{"formula": "CoPt5Zn2", "sg": "I4/mmm", "xc": "ML-r2SCAN meta-GGA", "ħω_p [eV]": 4.05}
{"formula": "film of BeAu on amorphous HfO₂", "xc": "ML-r2SCAN meta-GGA", "remark": "a learned potential made the glass", "unrelaxed work of adhesion [J/m²]": 2.72}
{"formula": "amorphous GaScMgOxNy (Ga:Sc:Mg = 81:14:5, O:N = 67:33)", "xc": "ML-r2SCAN meta-GGA", "remark": "a learned potential made the glass", "formation energy per atom [eV per atom]": -1.87}
{"formula": "amorphous Si₀.₃₂Sb₀.₀₇Te₀.₆₁", "xc": "ML-r2SCAN meta-GGA", "remark": "a learned potential made the glass", "ε(0)": 12.5}
{"formula": "amorphous Nb₀.₆₁Sc₀.₃₉O₂.₁₁", "xc": "ML-r²SCAN+rVV10", "remark": "a learned potential made the glass", "formation energy per atom [eV per atom]": -3.19}
{"formula": "amorphous In49Si24Ga15W12 oxide", "xc": "ML-r²SCAN+rVV10", "remark": "a learned potential made the glass", "mass density (ρ) [g/cm3]": 5.58}
{"formula": "interface of Sr₀.₅Pb₀.₅Hf₀.₅Ge₀.₅O₃ with NaTaO₃, strained to La₀.₅Y₀.₅ScO₃ (001)", "xc": "an ML model of a dielectric-dependent hybrid with spin–orbit coupling", "remark": "this method failed a lab check", "conduction band discontinuity ΔEc (positive if higher in NaTaO₃) [eV]": -0.97}
{"formula": "β-Al0.5Ga1.5O3/β-Al0.5In0.5GaO3 on β-Al0.5Ga1.5O3(010)", "xc": "an ML model of a dielectric-dependent hybrid with spin–orbit coupling", "remark": "this method failed a lab check", "conduction band discontinuity ΔEc (positive if higher in β-Al₀.₅In₀.₅GaO₃) [eV]": -0.67}
{"formula": "Y2RhIn8", "sg": "P4/mmm", "case": "(112) surface", "xc": "ML-r2SCAN meta-GGA", "electron work function [eV]": 4.07}
{"formula": "CuSr₂SiI", "sg": "#194", "xc": "ML-r²SCAN+rVV10", "bulk modulus K [GPa]": 40.5}
{"formula": "Y3OsC4", "sg": "Immm", "xc": "ML-DFT (PBEsol)", "bulk modulus K [GPa]": 168}
{"formula": "PbAl2O(BO3)2", "sg": "R32", "xc": "ML-HSE06 hybrid DFT", "electronic contribution to the dielectric constant": 2.70}